Surrogate-model predictions

ML-HSE06 gives an iron–arsenic defect pair (Fe_Al–As_O) in α-Al2O3 (remark: shallow levels aren't counted) a transition level above valence band (-1/-2) of 5.25 eV.
estimated HSE06 gives Na on Si's site next to interstitial Li in alpha-quartz SiO2 (P3221) a binding energy (positive if they attract) (Na_Si(-3) + Li_i(+1) → Na_Si–Li_i(-2)) of 3.35 eV.